ML-r²SCAN+rVV10 predicts that amorphous 61Nb$_2$O$_5$-39Ta$_2$O$_5$ (mol%) (remark: a learned potential made the glass) has a Young's modulus of 73 GPa.